NaGeSb (P63mc, no. 186)
functional: ML-r2SCANh
remark: without LO-TO splitting
highest optical phonon frequency at Γ: 237 cm-1

pyrochlore praseodymium ruthenate
functional: ML-PBEsol+U
remark: without LO-TO splitting
highest optical phonon frequency at Γ: 656 cm-1

calcium pyrovanadate (P-3m1, no. 164), (0001) slab, from the bulk band edges
functional: ML-r²SCAN
ionization potential: 7.65 eV

GeN2O7 (Pa-3)
functional: ML-HSE06
ε∞: 2.52

NaInS2 (P4/mmm)
functional: ML-HSE06
ε∞: 5.87

glassy 35.1La2O3·35.1WO3·29.7GeO2
functional: ML-r2SCAN+rVV10
remark: a learned potential made the glass
Young's modulus: 63 GPa

SnAl (P63/mmc, no. 194), (10-10) slab
functional: ML-RPBE
work function φ: 4.02 eV

PdIn2Se4 (P21/c)
functional: ML-r2SCAN+rVV10
CBM effective mass: 0.72 m_e